KAu3GeS4 [Pbca], (110) surface by ML-r2SCAN+rVV10 -> surface formation energy 0.35 J m-2